Surrogate-model predictions for known or invented materials (not first-principles results).

[ML-HSE06+SOC] AlxGa1−xAs (x = 0.875)–GaAs1−xPx (x = 0.4375) heterointerface on a (001) GaAs substrate (remark: this method failed a lab check): valence band offset (Al0.875Ga0.125As relative to GaAs0.5625P0.4375) = -0.38 eV
[ML-HSE06+SOC] In0.25Ga0.75As0.75Sb0.25–InxAl1−xAs (x = 0.5625) heterointerface on a (110) InP substrate (remark: this method failed a lab check): valence band offset (In0.25Ga0.75As0.75Sb0.25 relative to In0.5625Al0.4375As) = 0.48 eV
[ML-HSE06+SOC] InxGa1−xAs (x = 0.1875)–Ge heterointerface on a (110) GaAs0.25P0.75 substrate (remark: this method failed a lab check): valence band offset (In0.1875Ga0.8125As relative to Ge) = -0.48 eV
[ML-HSE06+SOC] In0.1875Al0.1875Ga0.625As0.5Sb0.5–InxAl1−xP (x = 0.6875) heterointerface on a (110) InP substrate (remark: this method failed a lab check): valence band offset (In0.1875Al0.1875Ga0.625As0.5Sb0.5 relative to In0.6875Al0.3125P) = 0.90 eV
[ML-HSE06+SOC] InxAl1−xN (x = 0.125)–AlxGa1−xN (x = 0.125) heterointerface on a (0001) AlN substrate (remark: this method failed a lab check): valence band offset (In0.125Al0.875N relative to Al0.125Ga0.875N) = -0.42 eV
[ML-HSE06+SOC] GaAs1−xSbx (x = 0.5)–ZnxMg1−xSe (x = 0.5) heterointerface on a (001) GaSb substrate (remark: this method failed a lab check): valence band offset (GaAs0.5Sb0.5 relative to Zn0.5Mg0.5Se) = 1.58 eV
[ML-HSE06+SOC] In0.25Al0.4375Ga0.3125N/Mg0.125Cd0.125Zn0.75O on GaN(0001) (remark: this method failed a lab check): valence band offset (In0.25Al0.4375Ga0.3125N relative to Mg0.125Cd0.125Zn0.75O) = -0.07 eV
[ML-HSE06+SOC] GaAs1−xPx (x = 0.125)–In0.25Al0.4375Ga0.3125As0.5P0.5 heterointerface on a (001) AlAs0.625P0.375 substrate (remark: this method failed a lab check): valence band offset (GaAs0.875P0.125 relative to In0.25Al0.4375Ga0.3125As0.5P0.5) = 0.38 eV
[ML-HSE06+SOC] Hg0.625Cd0.375S0.3125Se0.6875–ZnTe heterointerface on a (001) Zn0.75Cd0.25Te substrate (remark: this method failed a lab check): valence band offset (Hg0.625Cd0.375S0.3125Se0.6875 relative to ZnTe) = -0.37 eV
[ML-HSE06+SOC] ZnxCd1−xS (x = 0.1875)–GaAs1−xPx (x = 0.5) heterointerface on a (001) InP substrate (remark: this method failed a lab check): valence band offset (Zn0.1875Cd0.8125S relative to GaAs0.5P0.5) = -1.34 eV
[ML-HSE06+SOC] Zn0.1875Cd0.8125Se/In0.875Al0.125As0.375P0.625 on InP(001) (remark: this method failed a lab check): valence band offset (Zn0.1875Cd0.8125Se relative to In0.875Al0.125As0.375P0.625) = -0.44 eV
[ML-HSE06+SOC] AlxGa1−xAs (x = 0.375)–InxGa1−xP (x = 0.25) heterointerface on a (001) GaAs substrate (remark: this method failed a lab check): valence band offset (Al0.375Ga0.625As relative to In0.25Ga0.75P) = 0.18 eV
[ML-HSE06+SOC] In0.3125Ga0.6875As0.25Sb0.75–InAs1−xPx (x = 0.25) heterointerface on a (001) GaSb substrate (remark: this method failed a lab check): valence band offset (In0.3125Ga0.6875As0.25Sb0.75 relative to InAs0.75P0.25) = 0.55 eV
[ML-HSE06+SOC] Al0.6875Ga0.3125Sb/Al0.75Ga0.25As0.625P0.375 on In0.125Al0.875As(001) (remark: this method failed a lab check): valence band offset (Al0.6875Ga0.3125Sb relative to Al0.75Ga0.25As0.625P0.375) = 1.25 eV
[ML-HSE06+SOC] InxGa1−xAs (x = 0.4375)–In0.375Al0.375Ga0.25As heterointerface on a (001) In0.5Al0.5As substrate (remark: this method failed a lab check): valence band offset (In0.4375Ga0.5625As relative to In0.375Al0.375Ga0.25As) = 0.18 eV
[ML-HSE06+SOC] Si1−xGex (x = 0.8125)–Si1−xGex (x = 0.3125) heterointerface on a (001) Si0.5Ge0.5 substrate (remark: this method failed a lab check): valence band offset (Si0.1875Ge0.8125 relative to Si0.6875Ge0.3125) = 0.44 eV